Machine-learning estimates, not calculations

Crystal  Space group  Case  Method  Result
monoclinic HfO2  -  Co atom at an interstitial site paired with a Cr interstitial  ML-predicted HSE06  energy gain upon Co_i(+2) + Cr_i(+2) → Co_i–Cr_i(+4) -0.62 eV
HfZrO4  Pc  Cu on Zr's site next to Zn on Hf's site, an ordered alloy  estimated HSE06  binding energy for E_F pinned at the conduction band's bottom -0.63 eV